Properties predicted by machine learning for materials that may not exist

| compound | space group | case | method | remark | result |
|---|---|---|---|---|---|
| non-crystalline Al43Ag9Ga22Se26 | - | - | ML-r2SCAN+rVV10 | a learned potential made the glass | formation energy -0.31 eV/atom |
| a-P0.8Be0.2O2.2/4H-SiC insulator-semiconductor interface | - | - | ML-r2SCAN with hybrid band edges | a learned potential made the glass; this method failed a lab check | electron barrier 4.55 eV |
| bismuth tantalum oxide Bi7Ta3O18 | No. 1 | hydrogen interstitial | an ML model of the study of a defect (r2SCAN, against HSE06's band edges) | further charges may be stable | defect's formation energy in mid-gap, under the growth that favours it 0.26 eV |
| SrLaAuTe2S | No. 63 | - | ML-r2SCAN and r2SCAN+rVV10 | - | static dielectric constant 17.7 |
| tin silicide SnSi4 | No. 92 | substitutional manganese impurity at the silicon site, under the most favorable growth conditions for the defect | ML-r2SCAN with HSE06 band edges | further charges may be stable | formation energy with Fermi level in mid gap 2.08 eV |
| film of Ru (0001) on Mg-terminated cubic perovskite-structured KMgF3 (001) | - | - | ML-r2SCAN+rVV10 with HSE06 band edges | - | electron barrier 4.68 eV |
| ZnSe–Zn0.25Mg0.75S0.375Se0.625 heterointerface, strained to InP (001) | - | - | ML-HSE06+SOC | this method failed a lab check | electron barrier from the first layer into the second 0.40 eV |
| non-crystalline 96.9GeO2–3.1Sc2O3 (mol%) | - | - | ML-r2SCAN | a learned potential made the glass | formation energy -2.16 eV/atom |